{"formula": "cubic CuNiLa4Se8", "sg": "F-43m", "xc": "ML-r2SCAN", "Re ε_r at 633 nm wavelength": 6.6}
{"formula": "orthorhombic Pr5OsTl2", "sg": "Pbam", "xc": "ML-r2SCAN", "Re ε_r at 633 nm wavelength": 1.0}